Machine-learning estimates, not calculations

Crystal; Functional; Remark; W_sep [J/m²]
Nb5Te4 (110) (I4/m) with a NbPd3 (112) (I4/mmm) overlayer; ML-estimated r²SCAN+rVV10; -; 2.01
P63/m Nb3Se4(11-20) on Pnma Pt2Ge3(100); ML-estimated r²SCAN+rVV10; -; 1.31
Cmcm CaAg(111) on Fm-3m HoTe(100); ML-estimated r²SCAN+rVV10; -; 1.08
α-MoB-type MoB (112)–Sc (0001) interface; ML-estimated r²SCAN+rVV10; this method has passed no lab check, and failed one on pairs that react; 4
Cd2GeAs4 (001) (Pnma) with a BaGeF6 (01-12) (R-3m) overlayer; ML-estimated r²SCAN+rVV10; -; 0.29
Bi2Se3 (0001) (R-3m) with a Sb (0001) (R-3m) overlayer; ML-estimated r²SCAN+rVV10; this method failed a lab check: work of separation; 0.4
CaI2 (0001) (P-3m1) with a Fe3C (010) (Pnma) overlayer; ML-estimated r²SCAN+rVV10; this method failed a lab check: work of separation; 0.08
Ru(0001) on Mo2C(111) (ζ-Fe2N structure); ML-estimated r²SCAN+rVV10; this method has passed no lab check, and failed one on pairs that react; 4.28
ThO2 (110) (Fm-3m) with a Sr2ZnN2 (001) (I4/mmm) overlayer; ML-estimated r²SCAN+rVV10; -; 1.67
C (111) (Fd-3m) with a Sr4P2O (101) (I4/mmm) overlayer; ML-estimated r²SCAN+rVV10; -; 1.78
Dy (10-10) (P63/mmc) with an ErAs (100) (Fm-3m) overlayer; ML-estimated r²SCAN+rVV10; -; 1.75
Sn-terminated orthorhombic perovskite-type CaSnO3 (010)–Ag (111) interface; ML-estimated r²SCAN+rVV10; this method failed a lab check: a work of adhesion's change between two substrates; 1.22
NbP (101) (I41md) with an Ac (111) (Fm-3m) overlayer; ML-estimated r²SCAN+rVV10; -; 3.02
WB2 (10-12) (P63/mmc) with a Cr5B3 (112) (I4/mcm) overlayer; ML-estimated r²SCAN+rVV10; -; 5.25
SrGa4 (103) (I4/mmm) with a NbTe2 (10-1) (C2/m) overlayer; ML-estimated r²SCAN+rVV10; -; 0.6
W (110) (Im-3m) with an Ag3Sn (021) (Pmmn) overlayer; ML-estimated r²SCAN+rVV10; -; 3.08
Yb (111) (Fm-3m) with a TiO (001) (C2/m) overlayer; ML-estimated r²SCAN+rVV10; -; 2
PbCl2 (001) (Pnma) with a SiC (110) (F-43m) overlayer; ML-estimated r²SCAN+rVV10; -; 0.88
I-4 Zr3Te(100) on R-3m NaTmS2(10-14); ML-estimated r²SCAN+rVV10; this method failed a lab check: work of separation; 1.38
VP (10-10) (P63/mmc) with a HfH2 (112) (I4/mmm) overlayer; ML-estimated r²SCAN+rVV10; -; 2.43
SrS (100) (Fm-3m) with a MgS (100) (Fm-3m) overlayer; ML-estimated r²SCAN+rVV10; -; 0.42
andalusite-type Al2SiO5 (001)–TiAl (101) interface; ML-estimated r²SCAN+rVV10; this method failed a lab check: a work of adhesion's change between two substrates; 1.26
GaSb (110) (F-43m) with a LiPb (11-20) (R-3m) overlayer; ML-estimated r²SCAN+rVV10; this method failed a lab check: work of separation; 0.75
Al (111) (Fm-3m) with a CaAg (010) (Cmcm) overlayer; ML-estimated r²SCAN+rVV10; -; 1.47